Q: What does ML-r²SCAN give for mercury gallium selenide in Fd-3m, No. 227 (remark: without LO-TO splitting)?
A: The top optical phonon is 245 cm-1.

Q: What does ML-r²SCAN give for strontium yttrium indium sulfide (Sr2YInS5) in Cmc21, No. 36 (remark: without LO-TO splitting)?
A: The top optical phonon is 361 cm-1.

Q: What does ML-r²SCAN give for SrGaON in Pca21 (remark: without LO-TO splitting)?
A: The top optical phonon is 729 cm-1.

Q: What does ML-r²SCAN give for barium iron fluoride (BaFeF6) in P-1, No. 2 (remark: without LO-TO splitting)?
A: The top optical phonon is 613 cm-1.

Q: What does ML-r²SCAN give for Ba2OClF in Cmme (remark: without LO-TO splitting)?
A: The top optical phonon is 409 cm-1.

Q: What does ML-r²SCAN give for Sr2CaZn2WO8 in Cc, No. 9 (remark: without LO-TO splitting)?
A: The top optical phonon is 831 cm-1.

Task: estimate the ML-r²SCAN result for strontium aluminum oxide (Sr3Al4O9) in P-1, No. 2 (remark: without LO-TO splitting).
Answer: top optical phonon 886 cm-1

Q: What does ML-PBEsol+U give for chromia in R-3c, No. 167 (remark: without LO-TO splitting)?
A: The top optical phonon is 670 cm-1.

Q: What does ML-r²SCAN give for Ca6RhPd5 intermetallic in Cmmm, No. 65 (remark: without LO-TO splitting)?
A: The top optical phonon is 220 cm-1.

Q: What does ML-r²SCAN give for Y4N2Te2S in C2/m, No. 12 (remark: without LO-TO splitting)?
A: The top optical phonon is 631 cm-1.

Task: estimate the ML-r2SCAN+rVV10 result for NaNdTe4 in P4/nbm (remark: without LO-TO splitting).
Answer: top optical phonon 189 cm-1

Q: What does ML-r2SCAN+rVV10 give for thallium indium diselenide in P2/m, No. 10 (remark: without LO-TO splitting)?
A: The top optical phonon is 209 cm-1.

Task: estimate the ML-r²SCAN result for Hf2SnO5 in P21/c (remark: without LO-TO splitting).
Answer: top optical phonon 789 cm-1

Task: estimate the ML-r2SCAN+U result for MgNiSn2P4O14 in C2 (remark: without LO-TO splitting).
Answer: top optical phonon 1214 cm-1

Task: estimate the ML-r²SCAN result for strontium nickel carbide (SrNi3C) in Pm-3m, No. 221 (remark: without LO-TO splitting).
Answer: top optical phonon 550 cm-1

Task: estimate the ML-r²SCAN result for calcium scandium sulfide (CaSc2S4) in Pnma, No. 62 (remark: without LO-TO splitting).
Answer: top optical phonon 387 cm-1

Q: What does ML-r2SCAN+rVV10 give for cesium silver antimony bromide in Cm, No. 8 (remark: without LO-TO splitting)?
A: The top optical phonon is 189 cm-1.

Q: What does ML-r2SCAN+U+rVV10 give for lithium palladium fluoride (LiPdF6) in P-1, No. 2 (remark: without LO-TO splitting)?
A: The top optical phonon is 649 cm-1.

Q: What does ML-r²SCAN give for ZnAsCl7 in Fm-3c, No. 226 (remark: without LO-TO splitting)?
A: The top optical phonon is 374 cm-1.

Q: What does ML-r²SCAN give for zinc cobalt sulfide (Zn3CoS4) in P-43m, No. 215 (remark: without LO-TO splitting)?
A: The top optical phonon is 328 cm-1.

Q: What does ML-r2SCAN+D4 give for strontium hydroxychloride in P63mc, No. 186 (remark: without LO-TO splitting)?
A: The top optical phonon is 3775 cm-1.

Q: What does ML-PBEsol+U give for cobalt palladium oxide (CoPdO3) in R-3, No. 148 (remark: without LO-TO splitting)?
A: The top optical phonon is 593 cm-1.

Task: estimate the ML-r²SCAN result for thallium magnesium palladium oxide (Tl6Mg5PdO16) in P2/m, No. 10 (remark: without LO-TO splitting).
Answer: top optical phonon 611 cm-1

Q: What does ML-PBE0 give for BZn3Hf3F21 in P4212, No. 90 (remark: without LO-TO splitting)?
A: The top optical phonon is 907 cm-1.

Q: What does ML-r²SCAN give for Pd5Se8 in F-43m (remark: without LO-TO splitting)?
A: The top optical phonon is 249 cm-1.

Task: estimate the ML-r²SCAN result for Ba2CeTa2N6 in P-1 (remark: without LO-TO splitting).
Answer: top optical phonon 857 cm-1

Task: estimate the ML-r2SCANh result for Ag2Mo3O9(SeO3) in P4/nmm (remark: without LO-TO splitting).
Answer: top optical phonon 1003 cm-1

Q: What does ML-HSE give for LiScGe2O6 in C2/c (remark: without LO-TO splitting)?
A: The top optical phonon is 901 cm-1.

Task: estimate the ML-r²SCAN result for copper hafnium oxide (Cu2HfO5) in Imm2, No. 44 (remark: without LO-TO splitting).
Answer: top optical phonon 788 cm-1

Task: estimate the ML-r²SCAN result for protactinium nitride (Pa2N) in P-31m, No. 162 (remark: without LO-TO splitting).
Answer: top optical phonon 439 cm-1

Q: What does ML-r²SCAN give for Sc3Al7Ga12Ag14O40 in P-1, No. 2 (remark: without LO-TO splitting)?
A: The top optical phonon is 751 cm-1.

Q: What does ML-r²SCAN give for Rb2Cu3N4O12F4 in P21/c (remark: without LO-TO splitting)?
A: The top optical phonon is 1503 cm-1.